# Output of a DFT surrogate (not first-principles results)

ML-HSE06 + SOC gives In0.125Ga0.875Sb/In0.1875Al0.8125P on InAs0.5P0.5(001) (remark: this method failed a lab check) a valence band offset Ev(first layer) − Ev(second layer) of 1.27 eV.

ML-HSE06 + SOC gives the Al0.5Ga0.5As0.0625Sb0.9375/InxAl1−xSb (x = 0.375) heterojunction grown on InAs(001) (remark: this method failed a lab check) a valence band offset Ev(first layer) − Ev(second layer) of -0.10 eV.

ML-HSE06 + SOC predicts that the InxGa1−xAs (x = 0.75)/Ge heterojunction grown on In0.3125Al0.6875P(110) (remark: this method failed a lab check) has a valence band offset Ev(first layer) − Ev(second layer) of -0.25 eV.

ML-HSE06 + SOC gives Zn0.375Cd0.625Se/In0.875Ga0.125As on InP(001) (remark: this method failed a lab check) a valence band offset Ev(first layer) − Ev(second layer) of -0.89 eV.

ML-HSE06 + SOC gives the Hg0.5625Cd0.4375S0.75Se0.25/In0.5625Al0.125Ga0.3125As0.5P0.5 heterojunction grown on InP(001) (remark: this method failed a lab check) a valence band offset Ev(first layer) − Ev(second layer) of -0.46 eV.

ML-HSE06 + SOC predicts that the GaAs1−xSbx (x = 0.5625)/AlxGa1−xSb (x = 0.1875) heterojunction grown on InAs(001) (remark: this method failed a lab check) has a valence band offset Ev(first layer) − Ev(second layer) of -0.02 eV.

ML-HSE06 + SOC gives GaAs0.875Sb0.125/AlP0.4375Sb0.5625 on GaAs(001) (remark: this method failed a lab check) a valence band offset Ev(first layer) − Ev(second layer) of 0.05 eV.

ML-HSE06 + SOC predicts that the In0.625Al0.25Ga0.125As/GaAs heterojunction grown on GaAs(110) (remark: this method failed a lab check) has a valence band offset Ev(first layer) − Ev(second layer) of 0.15 eV.

ML-HSE06 + SOC predicts that In0.375Ga0.625As0.8125Sb0.1875/ZnS0.0625Se0.9375 on InP(001) (remark: this method failed a lab check) has a valence band offset Ev(first layer) − Ev(second layer) of 0.95 eV.

ML-HSE06 + SOC predicts that the In0.1875Al0.25Ga0.5625As/AlxGa1−xAs (x = 0.5) heterojunction grown on GaSb(001) (remark: this method failed a lab check) has a valence band offset Ev(first layer) − Ev(second layer) of 0.08 eV.

ML-HSE06 + SOC gives the GaP/GaAs1−xPx (x = 0.6875) heterojunction grown on ZnSe(110) (remark: this method failed a lab check) a valence band offset Ev(first layer) − Ev(second layer) of -0.13 eV.

ML-HSE06 + SOC predicts that Cd0.125Mg0.875S/Hg0.0625Mg0.9375S on ZnSe(001) (remark: this method failed a lab check) has a valence band offset Ev(first layer) − Ev(second layer) of -0.07 eV.

ML-HSE06 + SOC gives Mg0.1875Zn0.8125O/GaN on GaN(0001) (remark: this method failed a lab check) a valence band offset Ev(first layer) − Ev(second layer) of -0.06 eV.

ML-HSE06 + SOC gives the GaSb/Zn0.5Cd0.5S0.1875Se0.375Te0.4375 heterojunction grown on InAs(110) (remark: this method failed a lab check) a valence band offset Ev(first layer) − Ev(second layer) of 1.15 eV.

ML-HSE06 + SOC gives the InAs1−xPx (x = 0.625)/GaAs1−xSbx (x = 0.9375) heterojunction grown on GaSb(001) (remark: this method failed a lab check) a valence band offset Ev(first layer) − Ev(second layer) of -0.68 eV.

ML-HSE06 + SOC predicts that the AlAs1−xSbx (x = 0.125)/AlAs1−xSbx (x = 0.8125) heterojunction grown on In0.25Al0.75As(001) (remark: this method failed a lab check) has a valence band offset Ev(first layer) − Ev(second layer) of -0.79 eV.